Estimates from a network trained on simulations for known or invented materials.

At the ML-r²SCAN level, the SnOF(001) surface [P-1, triclinic] (from the bulk band edges) shows an ionization energy of 5.96 eV.

At the ML-HSE06 level, the (100) surface of Mg2MnSc2S6 [C2/m] (from the bulk band edges) shows an ionization energy of 5.90 eV.